Estimated by a model fitted to DFT

GeO2 (P3121), I migration by the vacancy mechanism, α-quartz, on O's site, paired with a vacancy of O, charge +3 by estimated DFT-r2SCAN → migration barrier 2.88 eV
zinc-blende ZnS (F-43m), Ta hopping between interstitial positions, net charge +5 by ML-estimated DFT-r2SCAN → migration barrier 1.95 eV
monoclinic zirconia (P21/c), Mo hopping between interstitial positions, triply positive by ML-estimated DFT-r2SCAN → migration barrier 2.56 eV
3C-silicon carbide (F-43m), migration of the Sc(Si)–Vac(Si) pair, net charge 0 by surrogate DFT-r2SCAN → migration barrier 5.18 eV
β-silicon nitride (P63/m), Bi hopping between interstitial positions, singly negative by surrogate DFT-r2SCAN → migration barrier 0.28 eV
Y3Al5O12 (Ia-3d), As migration by the vacancy mechanism, garnet, on O's site, paired with a vacancy of O, charge -1 by estimated DFT-r2SCAN → migration barrier 3.63 eV
rhombohedral yttrium oxyfluoride (R-3m), As hopping between interstitial positions, net charge +5 by ML-DFT-r2SCAN → migration barrier 2.3 eV
Y2O3 (Ia-3), Se migration by the interstitial mechanism, bixbyite, charge 0 by ML-DFT-HSE06 → migration barrier 1.09 eV
Mo (Im-3m), S migration by the vacancy mechanism, bcc, on Mo's site, paired with a vacancy of Mo by surrogate DFT-r2SCAN → migration barrier 1.46 eV
Sc2O3 (Ia-3), Sb migration by the interstitial mechanism, bixbyite, charge +3 by ML-predicted DFT-r2SCAN → migration barrier 1.83 eV
zinc-blende gallium arsenide (F-43m), Nb hopping between interstitial positions, singly positive by ML-predicted DFT-r2SCAN → migration barrier 1.46 eV
BAs (F-43m), Zr migration by the interstitial mechanism, zinc-blende, charge +2 by ML-predicted DFT-r2SCAN → migration barrier 2.44 eV
TiN (Fm-3m), Te migration by the vacancy mechanism, rock-salt, on Ti's site, paired with a vacancy of Ti by ML-estimated DFT-r2SCAN → migration barrier 4.04 eV
BN (P63/mmc), Cr migration by the interstitial mechanism, hexagonal, charge +1 by ML-predicted DFT-r2SCAN → migration barrier 0.31 eV
zinc-blende indium phosphide (F-43m), Mo hopping between interstitial positions, doubly positive by surrogate DFT-HSE06 → migration barrier 1.36 eV
rutile tin dioxide (P42/mnm), W hopping between interstitial positions, doubly positive by ML-estimated DFT-r2SCAN → migration barrier 1.38 eV